Rough figures, taken from calculations and perturbed at random.

Density functional theory with approximate r2SCAN with HSE06 band edges puts the ΦBp for the Nb5Sb4/c-BN (001) metal-semiconductor junction (remark: this method failed its lab check) at about 2.25 eV.
Modelling cubic ScPd3 (100) on top of monoclinic ZrO2 (111) (remark: this method failed a lab check: a barrier's change between two metals on one substrate) with approximate r2SCAN+rVV10 with HSE06 band edges, one finds that the ΦBp is about 4.40 eV.
Next is W3Au on amorphous HfO2 (remark: a learned potential made the glass; doubtful), where approximate r2SCAN with HSE06 band edges puts the ΦBp at about 3.95 eV.
Evaluating the ΦBp for monolayer GeSe on Ir(100) (remark: the sheet didn't stay whole; this method failed a lab check: a barrier's change between two contacts, against spectra) with approximate r2SCAN+rVV10 with HSE06 band edges gives about 1.71 eV.
For the ΦBp for the LaZn5/GaAs (001) metal-semiconductor junction (remark: this method failed its lab check), the approximate r2SCAN with HSE06 band edges value is 1.24 eV.
The approximate r2SCAN with HSE06 band edges prediction for the ΦBp of the ZrAl3/GaAs (001) metal-semiconductor junction (remark: this method failed its lab check) is about 0.31 eV.
Modelling the TaNi3/GaN (000-1) metal-semiconductor junction (remark: this method failed its lab check) with approximate r2SCAN with HSE06 band edges, one finds that the ΦBp is about 1.70 eV.
The approximate r2SCAN with HSE06 band edges functional places the ΦBp for the HfSn/SiGe (110) metal-semiconductor junction (remark: this method failed its lab check) at 0.66 eV.
As for the C49-TiSi2/Si (110) metal-semiconductor junction, with Hf segregation (remark: this method failed its lab check), the ΦBp with approximate r2SCAN with HSE06 band edges comes out at 0.70 eV.
Within approximate r2SCAN with HSE06 band edges, the ΦBp for Ti3Tc on an a-ZrO2 substrate (remark: a learned potential made the glass; doubtful) comes to about 4.23 eV.
With the approximate r2SCAN with HSE06 band edges functional, the ΦBp for the MgEr/SiGe (110) metal-semiconductor junction (remark: this method failed its lab check; 4f levels left out) works out to about 0.83 eV.
